Ba2PdTeS6 in C2/m, monoclinic | ML-r²SCAN | bulk modulus K: 41 GPa
BiOCl monolayer contacted by Pd(111) | ML-r2SCAN+rVV10 | work of separation without relaxation: 0.6 J/m2
Zr3Te2O4 in P3m1, trigonal | ML-rev-vdW-DF2 | estimated Eg: 0.0 eV
V10Si3O16 in R-3m, (0001) surface, from the bulk band edges | ML-r2SCAN+U | valence band maximum below the vacuum level: 4.0 eV
CoV2O6 in C2/m | ML-HSE06, on the structure from r2SCAN+U | HSE06 electronic dielectric constant: 5.2
Gd2Co2Zn intermetallic in Immm, orthorhombic, (010)-oriented surface | ML-r²SCAN | surface energy: 1.2 J/m2
PtTe4 (platinum telluride) in P4/m, tetragonal | ML-r²SCAN | direction-averaged coefficient of linear thermal expansion (CLTE) at 300 K: 15 ppm/K
Rb2Mg2O3 (rubidium magnesium oxide) in I213, cubic, (100)-oriented surface | ML-r²SCAN | valence band maximum below the vacuum level: 2.6 eV
Dy(0001) deposited on Fe3C(110), coincidence cell 2 | ML-r2SCAN+rVV10 (remark: this method failed a lab check) | work per unit area to separate the interface into two free surfaces: 3.6 J/m2
ZnS (zinc sulfide) in P63mc, hexagonal, Rh_Zn defect, at the allowed chemical potentials that minimize its formation energy | ML-r2SCAN with HSE06 band edges (remark: further charges may be stable) | E_form (EF at midgap): 1.4 eV
Ir in Im-3m, dilute Zr solute | ML-r²SCAN | heat of solution with respect to the pure elemental solute: -2.5 eV
BiFe2ScO6 (bismuth iron scandium oxide) in R3, rhombohedral, (10-14)-oriented surface | ML-r²SCAN | valence band maximum below the vacuum level: 5.5 eV
Im-3 IrP3(110) on P4/nmm SnO(001) | ML-r2SCAN+rVV10 with HSE06 band edges | valence band offset (film relative to the substrate): 0.7 eV
TiTe2 (titanium telluride) in P-3m1, trigonal | ML-r2SCAN+rVV10 | direction-averaged coefficient of linear thermal expansion (CLTE) at 300 K: 17 ppm/K
titanite-type CaAlSiO4F | ML-HSE06 | ε∞: 2.8
Lu2Ga2Si (lutetium gallium silicide) in P4/mbm, tetragonal, (201)-oriented surface | an ML model of the study of adsorption in HSE06+D4 (starting from r2SCAN's structures) | nitrogen adsorption energy E_ads at the HSE06-D4 level: -1.4 eV